Properties predicted by machine learning for known or invented materials (not calculations)

| crystal | symmetry | method | result |
|---|---|---|---|
| Ti₃SeO₈ | R3̄m | ML-DFT-HSE06 | high-frequency dielectric constant 5.41 |
| Ba6Ca7F26 | Immm | ML-DFT-HSE06 | high-frequency dielectric constant 2.21 |
| TmWO₄Br | P1̄ | ML-DFT-HSE06 | high-frequency dielectric constant 3.45 |
| defect chalcopyrite ZnIn₂Te₄ | - | ML-DFT-r2SCAN | high-frequency dielectric constant 8.6 |
| Sr₃BaO₄ | Cmmm | ML-DFT-HSE06 | high-frequency dielectric constant 3.43 |
| C₁₉H₁₄N₂ | P6₃ | ML-DFT-r2SCAN | electronic contribution to the dielectric constant from r2SCAN 3.07 |
| MgSO4·H2O | C2/c | ML-DFT-r2SCAN | high-frequency dielectric constant 2.39 |
| Cs₂TaF₇ | C2/c | ML-DFT-r2SCAN | high-frequency dielectric constant 2.25 |
| InIrS3 | R-3 | ML-DFT-HSE06 | high-frequency dielectric constant 9.8 |
| CaLu2O4 | Cmcm | ML-DFT-HSE06 | high-frequency dielectric constant 3.74 |
| CdOBr | Immm | ML-DFT-r2SCAN | electronic contribution to the dielectric constant from r2SCAN 3.92 |
| PbSnTe2 | P21 | ML-DFT-r2SCAN | electronic contribution to the dielectric constant from r2SCAN 21.1 |